Surrogate-model predictions

With estimated r2SCAN+rVV10, we obtain for Fm-3m InTe(111) on I41/a SrWO4(001) (remark: this method failed a lab check: work of separation) a work of separation per unit area of 0.37 J/m^2.
With estimated r2SCAN+rVV10, we obtain for a Li$_{2}$CeN$_{2}$(0001)/hexagonal MoTe$_{2}$(0001) junction a work of separation per unit area of 0.47 J/m^2.